Estimates for ideal, clean interfaces

Task: estimate the estimated r²SCAN+rVV10 result for cubic TbMg (100) on cubic Mg2Ge (110) (remark: this method failed a lab check: work of separation).
Answer: work of separation W_sep 1.88 J/m^2

Q: What does estimated r²SCAN+rVV10 give for cubic Ca (111) on orthorhombic Ga (001)?
A: The work of separation W_sep is 1.93 J/m^2.

Q: What does estimated r²SCAN+rVV10 give for cubic Mo (111) on cubic V (110)?
A: The work of separation W_sep is 4.91 J/m^2.

Task: estimate the estimated r²SCAN+rVV10 result for trigonal CaZn2P2 (0001) on cubic LiF (100).
Answer: work of separation W_sep 0.41 J/m^2

Q: What does estimated r²SCAN+rVV10 give for Ga(010) on Si-ended V3Si(111) (A15 structure) (remark: this method has passed no lab check, and failed one on pairs that react)?
A: The work of separation W_sep is 2.77 J/m^2.

Task: estimate the estimated r²SCAN+rVV10 result for cubic Co2MnSi (110) on cubic TlCl (100) (remark: this method failed a lab check: work of separation).
Answer: work of separation W_sep 0.56 J/m^2

Task: estimate the estimated r²SCAN+rVV10 result for Fd-3m Bi2Ir2O7(100) on Cmcm HfGe2(010).
Answer: work of separation W_sep 2.77 J/m^2

Q: What does estimated r²SCAN+rVV10 give for Im-3m Mo(110) on Pnma La2TiO5(100) (remark: this method failed a lab check: work of separation)?
A: The work of separation W_sep is 1.81 J/m^2.